Estimates, from a fitted model

Table. ML-estimated band gap E_g [eV].
CaAl4Se7 = 3.4
Sr8.007Ge2.043Bi7.899Sb0.05Se24 = 0.70
Pb0.65Sn0.35Se = 0.08
Ti0.87Mg0.13O2 = 3.2
N0.06C0.94 = 1.8
Re2P6Pt12I15 = 1.2
SrTa0.75Nb0.25O2N = 2.1
SrGa4Se7 = 2.8
SrFe4CuO8 = 1.8
K4.2Fe0.8TeO6 = 2.4
Ho2TiCdO6 = 3.6
K6Ta1.8Nb2.2S25 = 2.0
NaInS1.52Se0.48 = 2.9
TlBiSe3 = 0.66
K3Te27P2As9Hg3 = 0.8
Sr0.2Ba0.8CrO4 (P21/c) = 2.6